Estimates for ideal, clean interfaces

ML-estimated r2SCAN+rVV10 predicts that P63/mmc Mg(10-10) on Fm-3m LiCl(100) (remark: this method failed a lab check: work of separation) has a work of separation (WoS) of 0.24 J m⁻².
ML-estimated r2SCAN+rVV10 gives BaZnO2(01-12) (P3121) with a FeAs2(101) (Pnnm) overlayer a work of separation (WoS) of 1.3 J m⁻².
ML-estimated r2SCAN+rVV10 gives Ge(110) (Fd-3m) with an YScO3(100) (Pnma) overlayer a work of separation (WoS) of 1.34 J m⁻².
ML-estimated r2SCAN+rVV10 predicts that Al2O3(01-12) (R-3c) with a SrPd5(11-21) (P6/mmm) overlayer (remark: this method failed a lab check: work of separation) has a work of separation (WoS) of 1.56 J m⁻².
ML-estimated r2SCAN+rVV10 predicts that ZnSnF6(01-12) (R-3) with a Ba3P2O8(0001) (R-3m) overlayer has a work of separation (WoS) of 0.33 J m⁻².
ML-estimated r2SCAN+rVV10 gives ThOS(001) (P4/nmm) with a VB(010) (Cmcm) overlayer (remark: this method failed a lab check: work of separation) a work of separation (WoS) of 1.98 J m⁻².
ML-estimated r2SCAN+rVV10 gives Fm-3m NiSi2(111) on R32 Ni3S2(01-12) a work of separation (WoS) of 2.83 J m⁻².
ML-estimated r2SCAN+rVV10 gives P-3m1 CaO2H2(0001) on 6H SiC(0001)A a work of separation (WoS) of 1 J m⁻².